Learned estimates of DFT results for possibly hypothetical materials

With ML-r²SCAN+rVV10, we obtain for cubic GaSb(111)A on tetragonal ZnF2(100), lattice match 4 a potential step due to the interface dipole of -0.79 eV. With ML-r²SCAN+rVV10, we obtain for P-3m1 MgI2(0001) on F-43m BP(111)B, fit 2 a potential step due to the interface dipole of -0.35 eV. With ML-r²SCAN+rVV10, we obtain for cubic KBr(100) on cubic GaP(100) a potential step due to the interface dipole of -1.25 eV. With ML-r²SCAN+rVV10, we obtain for hexagonal LaGa2(10-11) on chalcopyrite MgGeAs2(001) a potential step due to the interface dipole of -0.93 eV. Calculations on orthorhombic FeP2(101) on tetragonal InGaSb2(001) [zincblende (100)] with ML-r²SCAN+rVV10 yield a potential step due to the interface dipole of 0.65 eV. With ML-r²SCAN+rVV10, we obtain for rhombohedral LiCoO2(10-14) on hexagonal MoSe2(0001), lattice match 2 a potential step due to the interface dipole of 0.02 eV. Calculations on orthorhombic Nb2B3(010) on pyrochlore La2Zr2O7(110) with ML-r²SCAN+rVV10 yield a potential step due to the interface dipole of 1.52 eV. Calculations on Cc Cu2SiSe3(010) on P4/nmm AgLaOS(001), fit 2 with ML-r²SCAN+rVV10 yield a potential step due to the interface dipole of 0.58 eV.